Learned estimates of DFT results for real and hypothetical materials

TiAg2Al5 (space group Pmma) | ML-r2SCAN meta-GGA | formation energy: -0.18 eV per atom
C6H4N10S2Zn (space group C2/c, monoclinic) | ML-r2SCAN meta-GGA | electronic permittivity by r2SCAN: 3.01